Estimated by a model fitted to DFT

Calculations on the MnIr(112) (P4/mmm)/PdSb2(110) (Pa-3) interface with ML-r²SCAN+rVV10 yield a work of separation of 3.1 J/m².

Calculations on the VN(100) (Fm-3m)/Ge4As2Te7(0001) (R-3m) interface with ML-r²SCAN+rVV10 (remark: this method failed a lab check: work of separation) yield a work of separation of 0.66 J/m².

With ML-r²SCAN+rVV10, we obtain for the GaF3(0001) (R-3c)/LaSeF(0001) (P6_3/mmc) interface a work of separation of 1.49 J/m².

With ML-r²SCAN+rVV10, we obtain for the Mo5Si3(110) (I4/mcm)/Co2Si(001) (Pnma) interface a work of separation of 4.4 J/m².

With ML-r²SCAN+rVV10, we obtain for the CoPt(101) (P4/mmm)/ZrW2(111) (Fd-3m) interface a work of separation of 5.34 J/m².

Calculations on the LiO(0001) (P6_3/mmc)/CaSnO3(0001) (R-3) interface with ML-r²SCAN+rVV10 yield a work of separation of 1.59 J/m².

Calculations on P63/mmc PtSb(10-11) on Cmcm Zr3AlN(001) with ML-r²SCAN+rVV10 yield a work of separation of 3.64 J/m².

Calculations on the Al(111) (Fm-3m)/ScNi2(100) (Fd-3m) interface with ML-r²SCAN+rVV10 yield a work of separation of 3.71 J/m².